# Properties predicted by machine learning (not simulated directly)

Within ML-r2SCAN+rVV10, Nb₂O₅-La₂O₃-Al₂O₃ glass (molar ratio 37:36:27) (remark: a learned potential made the glass) is found to have a Young's modulus of elasticity of 88 GPa.

Within ML-r2SCAN+rVV10, Bi₂O₃-doped ZrO₂ glass (13.6 mol% Bi₂O₃) (remark: a learned potential made the glass) is found to have a Young's modulus of elasticity of 109 GPa.

Within ML-r2SCAN+rVV10, amorphous P91Si9 oxide (remark: a learned potential made the glass) is found to have a Young's modulus of elasticity of 55 GPa.

Within ML-r2SCAN, glassy W₇₇Si₂₃ (remark: a learned potential made the glass; the modulus is about 15% above a fully relaxed glass's) is found to have a Young's modulus of elasticity of 234 GPa.

Within ML-r2SCAN+rVV10, SiO₂-TiO₂-B₂O₃-Al₂O₃ glass (molar ratio 61.1:27.8:8.9:2.2) (remark: a learned potential made the glass) is found to have a Young's modulus of elasticity of 58 GPa.

Co₈₆N₈B₆ glass (ρ = 2.846 g/cm³) was studied in ML-r2SCAN+rVV10 (remark: a learned potential made the glass), where its Young's modulus of elasticity equals 258 GPa.

Within ML-r2SCAN+rVV10, amorphous Hf93B7 oxynitride with 5% N (remark: a learned potential made the glass) is found to have a Young's modulus of elasticity of 149 GPa.

amorphous Fe47W32Co13C8 was studied in ML-r2SCAN (remark: a learned potential made the glass; the modulus is about 15% above a fully relaxed glass's), where its Young's modulus of elasticity equals 177 GPa.

As₄₁Te₃₇Se₂₂ glass was studied in ML-r2SCAN+rVV10 (remark: a learned potential made the glass), where its Young's modulus of elasticity equals 17.8 GPa.

HfO₂-BaO glass (molar ratio 62:38) was studied in ML-r2SCAN+rVV10 (remark: a learned potential made the glass), where its Young's modulus of elasticity equals 79 GPa.

HfO₂-doped Ta₂O₅ glass (23 mol% HfO₂) was studied in ML-r2SCAN+rVV10 (remark: a learned potential made the glass), where its Young's modulus of elasticity equals 97 GPa.

Within ML-r2SCAN, glassy W₃₇Mo₃₅Y₂₈ (remark: a learned potential made the glass; the modulus is about 15% above a fully relaxed glass's) is found to have a Young's modulus of elasticity of 93 GPa.